Neural-network predictions for real and hypothetical materials (not calculations):

According to ML-r²SCAN+rVV10 with HSE06 band edges, an Al(100)/LaSF(001) Schottky contact (remark: this method failed a lab check) has an n-type SBH of -0.2 eV. At the ML-r²SCAN with HSE06 band edges level, RhSn2 on c-BN(110) (remark: this method failed a lab check) shows an n-type SBH of 2.4 eV. According to ML-r2SCAN, silver containing dissolved bismuth at 800 kelvin has a segregation free energy at grain boundaries (ΔF_seg) of -0.3 eV. At the ML model of a dielectric-dependent hybrid+SOC level, a β-(AlxGa1−x)2O3 (x = 0.125)/β-Al0.75In0.5Ga0.75O3 heterostructure on a (010) β-Al0.5Ga1.5O3 substrate (remark: this method failed a lab check) shows a conduction band discontinuity ΔEc (positive if higher in β-Al0.75In0.5Ga0.75O3) of -0.4 eV. According to ML-r²SCAN and r²SCAN+rVV10, orthorhombic perovskite cesium strontium chloride has a static dielectric constant κ of 7. At the ML-r²SCAN+rVV10 level, monolayer arsenene on Y(10-10) shows a Wad (unrelaxed) of 5.0 J/m². At the ML-r2SCAN level, Sc2Ir3Ge [R-3m, rhombohedral] shows a shear modulus of 85 GPa. At the ML-r²SCAN and r²SCAN+rVV10 level, Be7HgI14Br2 [P-3, trigonal] shows an optical permittivity ε_opt of 3.7.